NiAl(110) on an orthorhombic perovskite-type LaInO3(001) substrate; ML-r²SCAN+rVV10 with HSE06 band edges; electron barrier 1.3 eV
Cr(110) on BaO-ended BaTiO3(001) (cubic perovskite structure); ML-r²SCAN+rVV10 with HSE06 band edges; electron barrier 0.4 eV
Sb(0001) on a matlockite-type LaOBr(001) substrate; ML-r²SCAN+rVV10 with HSE06 band edges; electron barrier 1.8 eV
Fe(110) on BeAl2O4(101) (olivine structure); ML-r²SCAN+rVV10 with HSE06 band edges; electron barrier 4.3 eV
Nb(110) on a wolframite-type InTaO4(010) substrate; ML-r²SCAN+rVV10 with HSE06 band edges; electron barrier 1.1 eV
Pt(111) on a scheelite-type HfGeO4(112) substrate; ML-r²SCAN+rVV10 with HSE06 band edges; electron barrier 3.4 eV
Ga(010) on a fluorite-type PbF2(111) substrate; ML-r²SCAN+rVV10 with HSE06 band edges; electron barrier 2.1 eV
Al3Sc(111) on a lithiophosphate-type Li3PO4(010) substrate; ML-r²SCAN+rVV10 with HSE06 band edges; electron barrier 3.7 eV
Pt(111) on a fluorite-type CaF2(110) substrate; ML-r²SCAN+rVV10 with HSE06 band edges; electron barrier 5.6 eV
Os(0001) on a rhombohedral perovskite-type LaAlO3(10−14) substrate; ML-r²SCAN+rVV10 with HSE06 band edges; electron barrier 1.9 eV
CoAl(110) on a spinel-type ZnAl2O4(001) substrate; ML-r²SCAN+rVV10 with HSE06 band edges; electron barrier 2.5 eV
Ir(111) on a BaO-terminated cubic perovskite-type BaSnO3(001) substrate; ML-r²SCAN+rVV10 with HSE06 band edges; electron barrier 0.3 eV
Zn(0001) on CdF2(110) (fluorite structure); ML-r²SCAN+rVV10 with HSE06 band edges; electron barrier 0.5 eV
K(110) on CaO(001) (rock salt structure); ML-r²SCAN+rVV10 with HSE06 band edges; electron barrier 2.0 eV
Fe(110) on a rock salt-type LiF(001) substrate; ML-r²SCAN+rVV10 with HSE06 band edges; electron barrier 5.7 eV
Pd(001) on a BaO-terminated cubic perovskite-type BaTiO3(001) substrate; ML-r²SCAN+rVV10 with HSE06 band edges; electron barrier 1.8 eV
Ti(0001) on Ti-ended PbTiO3(100) (tetragonal perovskite structure); ML-r²SCAN+rVV10 with HSE06 band edges; electron barrier 0.2 eV
CuZn(110) on a GeO2(110) (rutile type) substrate; ML-r²SCAN+rVV10 with HSE06 band edges; electron barrier 0.6 eV
Cu(111) on an orthorhombic perovskite-type NaTaO3(120) substrate; ML-r²SCAN+rVV10 with HSE06 band edges; electron barrier 0.2 eV
In(101) on Ti-ended PbTiO3(100) (tetragonal perovskite structure); ML-r²SCAN+rVV10 with HSE06 band edges; electron barrier 0.6 eV
Al(001) on SrMoO4(112) (scheelite structure); ML-r²SCAN+rVV10 with HSE06 band edges; electron barrier 0.6 eV
Ag(111) on a rutile-type SnO2(100) substrate; ML-r²SCAN+rVV10 with HSE06 band edges; electron barrier -0.6 eV
Fe(110) on LiNbO3(11−20) (lithium niobate structure); ML-r²SCAN+rVV10 with HSE06 band edges; electron barrier 0.9 eV
Al3Sc(111) on a Sr-terminated orthorhombic perovskite-type SrZrO3(010) substrate; ML-r²SCAN+rVV10 with HSE06 band edges; electron barrier 1.1 eV